Predictions of a model fitted to DFT for real and hypothetical materials:

We ran ML-r2SCAN meta-GGA on Sc5Sr7 in Cmmm and found that its bulk modulus B is 19.5 GPa.
When an Ag (111)/Al2SiO5 (001) (andalusite type) stack is calculated with ML-r2SCAN+rVV10 with HSE06 band edges, the φ_Bn is 3.62 eV.
When Li4La3AuSe8 in P3m1 is calculated with ML-r2SCAN meta-GGA, the Drude plasma energy ħΩ_p is 1.27 eV.
When BaMgAu4In2 in R-3m is calculated with ML-r2SCAN meta-GGA, the bulk modulus B is 62 GPa.
When amorphous Si16.8Al16.8Y5.5O48N12.8 is calculated with ML-r2SCAN meta-GGA (remark: a learned potential made the glass), the formation energy is -2.69 eV/atom.
When a Zr self-interstitial in Zr3Ba2O8 in C2/m is calculated with ML-DD-RSH-CAM (remark: further charges may be stable), the E(+/0) - E_VBM is 6.19 eV.
We ran ML-r2SCAN meta-GGA on VCuLi2Se2S2 in Cmm2 and found that its estimated electronic band gap is 1.32 eV.
We ran ML-r2SCAN meta-GGA on the (001) surface of ScHfSb in P4/nmm and found that its H adsorption energy (r2SCAN) is -0.09 eV.
We ran ML-r2SCAN meta-GGA on TiZn3 on Si(001), with segregated W and found that its interfacial energy is 0.72 J m-2.
When amorphous Ba39.7Si4.3Hf3.3O48.5N4.2 is calculated with ML-r2SCAN+rVV10 (remark: a learned potential made the glass), the formation energy is -2.86 eV/atom.
We ran ML-r2SCAN+rVV10 on P63/mmc BN(0001) on Fm-3m Rb2S(111) (remark: this method failed a lab check) and found that its work of separation W_sep is 0.23 J m-2.
When Si2NiAg6C4F24 in R3 is calculated with ML-r2SCAN meta-GGA, the clamped-ion dielectric permittivity ε(∞) is 2.25.
We ran an ML model of the study of adsorption in HSE06 (starting from r2SCAN's structures) on a (11-20)-oriented surface of Zn4OSe3 in R3m and found that its DFT-HSE06 adsorption energy of atomic hydrogen is 0.41 eV.
We ran ML-r2SCAN with HSE06's shift on amorphous Ti-Ta-Nb-O (cation ratio Ti:Ta:Nb = 52:29:19) (remark: a learned potential made the glass; this method failed a lab check) and found that its estimated optical band gap (Tauc) is 4.15 eV.
We ran ML-r2SCAN+rVV10 with HSE06 band edges on a Ti (0001)/LaInO3 (010) (orthorhombic perovskite type) stack and found that its φ_Bn is 0.93 eV.
When amorphous germanium-tellurium-selenium (54 at.% Ge, 34 at.% Te and 12 at.% Se) is calculated with ML-r2SCAN meta-GGA (remark: a learned potential made the glass), the static relative permittivity ε_r is 28.6.
When La6In3Si4Os2Pd6 in Cm is calculated with ML-r2SCAN meta-GGA, the shear modulus of elasticity is 35.9 GPa.
When a (01-11)-oriented surface of GaPO7NH3S in P3 is calculated with ML-r2SCAN+rVV10, the E_surf is 0.71 J m-2.
When the β-(Al0.375Ga0.625)2O3/β-(In0.125Ga0.875)2O3 heterojunction, pseudomorphic on β-Al1.5In0.25Ga0.25O3(−201) is calculated with an ML model of a dielectric-dependent hybrid with spin–orbit coupling (remark: this method failed a lab check), the CBO (β-In0.25Ga1.75O3 relative to β-Al0.75Ga1.25O3) is -0.69 eV.
When the Sn3Ir–a-ZrO2 interface is calculated with ML-r2SCAN meta-GGA (remark: a learned potential made the glass; this method failed a lab check), the metal gate effective work function is 4.23 eV.
When P-3m1 TiS2(0001) on F-43m YPtSb(100) is calculated with ML-r2SCAN+rVV10 with HSE06 band edges, the VBO (TiS2 relative to YPtSb) is -0.44 eV.
When a S vacancy in olivine-type magnesium thioaluminate is calculated with ML-DD-RSH-CAM (remark: further charges may be stable), the acceptor ionization energy (0/-) is 4.28 eV.
When R-3m Bi(01-12) on I4/mmm Ca4As2O(001) is calculated with ML-r2SCAN+rVV10 (remark: this method failed a lab check), the work of separation W_sep is 0.59 J m-2.
We ran ML-r2SCAN+rVV10 on Zn3TeSe2 in P2/m and found that its bulk modulus B is 56 GPa.
When PrPd3S4 in Pm-3n is calculated with ML-r2SCAN meta-GGA (remark: 4f levels left out), the estimated electronic band gap is 0.00 eV.
We ran ML-r2SCAN meta-GGA on Mo27Fe5TiTa6 in Pm and found that its Drude plasma energy ħΩ_p is 3.59 eV.
We ran ML-r2SCAN+rVV10 with HSE06 band edges on Pm-3m Ni3Ge(111) on Pbca PdS2(001) (remark: this method failed a lab check) and found that its φ_Bn is 0.31 eV.
When the (01-12) surface of Sc6Ti3GaN8 in R3 is calculated with ML-DFT-LDA, the vacuum work function is 3.00 eV.
We ran ML-r2SCAN meta-GGA on the ZrH–Si (100) interface, with segregated Se and found that its interfacial energy is -0.33 J m-2.
When Al on Zn's site in MgCdZn2Se4 in I-42m is calculated with ML-r2SCAN+rVV10 with HSE06 band edges (remark: further charges may be stable), the E(+/0) - E_VBM is 2.42 eV.
We ran ML-r2SCAN, quasi-harmonic to first order on Cu2Li3F4 in P-3m1 and found that its average linear CTE at 300 K (r2SCAN) is 32.7 ppm/°C.
When amorphous Ge55Si19Te17Se9 is calculated with ML-r2SCAN with HSE06's shift (remark: a learned potential made the glass; this method failed a lab check), the estimated optical band gap (Tauc) is 0.58 eV.